{"formula": "Ga5Si2N9", "sg": "I4/mcm", "xc": "ML-r2SCAN", "static permittivity": 11.3}
{"formula": "monoclinic Rb2NdTmW4O16", "sg": "Cm", "case": "at 300 K", "xc": "ML-r2SCAN", "isotopically pure lattice thermal conductivity [W/(m K)]": 1.80}
{"formula": "Bi3AlO6", "sg": "Cc", "case": "(010) surface", "xc": "ML-r2SCAN", "ionization energy [eV]": 5.63}
{"formula": "hexagonal KCr3S3", "sg": "P63/m", "case": "sulfur-site vacancy, in the growth that favours it most", "xc": "ML-r²SCAN+rVV10 with HSE06 band edges", "remark": "further charges may be stable", "formation energy with Fermi level in mid gap [eV]": 1.74}
{"formula": "β-AlxIn1−xGaO3 (x = 0.75)/β-(AlxGa1−x)2O3 (x = 0.375) on β-AlIn0.25Ga0.75O3(−201)", "xc": "an ML model of a dielectric-dependent hybrid+SOC", "remark": "this method failed a lab check", "hole barrier from the first layer into the second [eV]": 0.18}
{"formula": "Ca2Fe9Au", "sg": "Pmmm", "xc": "ML-r2SCAN", "phonon-limited resistivity at 300 K [μΩ cm]": 22.6}
{"formula": "monoclinic AgMo2SbO8(100) surface", "sg": "C2/m", "case": "from the bulk band edges", "xc": "ML-HSE06", "ionization energy [eV]": 6.88}
{"formula": "cubic carbon(100) on K2HgO2(001)", "xc": "ML-r²SCAN+rVV10", "remark": "this method failed a lab check", "work of separation [J/m²]": 0.37}
{"formula": "amorphous Ge41As19Se40", "xc": "ML-r²SCAN+D3", "remark": "a learned potential made the glass", "formation energy [eV/atom]": -0.06}
{"formula": "Pt2Sn3 deposited on aluminum antimonide (110)", "xc": "ML-r2SCAN", "interface energy [J/m²]": 0.37}
{"formula": "Al0.1875Ga0.8125As0.875P0.125/In0.125Al0.875As on InP(001)", "xc": "ML-HSE06+SOC", "remark": "this method failed a lab check", "electron barrier from the first layer into the second [eV]": 0.28}
{"formula": "orthorhombic AgTa2Se4", "sg": "Pmc21", "xc": "ML-r2SCAN", "shear modulus [GPa]": 26.9}
{"formula": "SrNiSi2O6", "sg": "C2/c", "case": "(100) surface", "xc": "ML-RPBE", "adsorption energy of OOH by RPBE [eV]": 4.01}
{"formula": "monoclinic Ti9O2N4", "sg": "C2/m", "xc": "ML-r2SCAN", "plasma frequency [eV]": 2.73}
{"formula": "NiIrCuGe", "sg": "F-43m", "xc": "ML-r2SCAN", "energy of formation [eV/atom]": -0.13}
{"formula": "WSSe monolayer (S side down) contacted by platinum ditelluride", "xc": "ML-r²SCAN+rVV10 with HSE06 band edges", "remark": "this method failed a lab check", "electron barrier [eV]": 0.44}